Source of all values: a machine-learned model estimating the named method's output, not calculations or measurements. Some random noise has been added.

Note on a single Co interstitial as a nearest neighbour of the O_i defect in CeO2 (Fm-3m): pair stabilization energy (energy saved by combining two neutral defects into a neutral complex) with estimated HSE06 is about 1.3 eV.
Based on estimated HSE06, the defect-pair binding energy for the As monovacancy next to Sb at a site normally held by Ga in In0.5Ga0.5As, with In and Ga in alternate (001) planes (the real alloy is mostly random) (remark: all defects neutral) is estimated at about 2.5 eV.
If you need the pair binding energy for the Te_S substitutional defect directly beside As at a site normally held by Mo in monolayer MoS2 (remark: all defects neutral), estimated HSE06 gives 0.7 eV.
In estimated HSE06, the pair binding energy associated with the Al-on-Ga substitution paired with substitutional Cd on the In site at nearest-neighbour distance in crystalline InGaZnO4, with Ga and Zn ordered in rows (remark: all defects neutral) is about 0.2 eV.
We report the estimated HSE06 binding energy for As at a site normally held by O next to Ga occupying one Cu site in Cu2O (Pn-3m) (remark: all defects neutral) as about 1.27 eV.
